Approximate values from a learned model for known or invented materials (not simulated directly):

crystal & method & mass density ρ_m [g/cm^3] \\
\hline
amorphous As64Al22La14 oxynitride with 40% N & an ML model of a learned potential & 4.44 \\
a-Mg0.1Ge0.28Se0.62 & an ML model of a learned potential & 4.00 \\
a-Al0.6Sc0.21Ta0.19O1.69 & an ML model of a learned potential & 4.45 \\
amorphous Si81Sr19 oxynitride with 37% N & an ML model of a learned potential & 3.02 \\
a-Al0.88Sc0.12O1.5 & an ML model of a learned potential & 3.05 \\
a-Ge0.26Si0.14S0.6 & an ML model of a learned potential & 2.54 \\
amorphous lanthanum silicon oxynitride (Si/(La+Si) = 0.22, N/(N+O) = 0.09) & an ML model of a learned potential & 5.58 \\
a-As0.15Sb0.16Te0.32S0.37 & an ML model of a learned potential & 4.58 \\
a-As0.47Sb0.11Se0.42 & an ML model of a learned potential & 4.56 \\
a-Ge0.09As0.17Se0.74 & an ML model of a learned potential & 4.10 \\
amorphous aluminum silicon oxynitride (Si/(Al+Si) = 0.34, N/(N+O) = 0.08) & an ML model of a learned potential & 2.72 \\
amorphous Al48Si49Sr3 oxynitride with 40% N & an ML model of a learned potential & 2.89 \\
amorphous Si14Ga8Ge5S55Se18 & an ML model of a learned potential & 2.50 \\
a-Si0.59La0.41O1.79 & an ML model of a learned potential & 4.11 \\
amorphous Si43Al41Hf16 oxide & an ML model of a learned potential & 3.23 \\
a-Mg0.51Si0.32Al0.17O1.41 & an ML model of a learned potential & 2.73 \\
a-Al0.61Si0.29Sc0.1O1.65 & an ML model of a learned potential & 2.77 \\
a-Ga0.54As0.46 & an ML model of a learned potential & 4.80 \\
a-Ge0.28As0.14Te0.29Se0.29 & an ML model of a learned potential & 4.75 \\
amorphous silicon tantalum oxynitride (Ta/(Si+Ta) = 0.36, N/(N+O) = 0.14) & an ML model of a learned potential & 4.14 \\
amorphous La51Al25Si24 oxide & an ML model of a learned potential & 4.75 \\
amorphous Ge11Se89 & an ML model of a learned potential & 4.01 \\
a-Ge0.95Ta0.05O2.02 & an ML model of a learned potential & 3.34 \\
amorphous Al57Si26Sc17 oxide & an ML model of a learned potential & 2.85 \\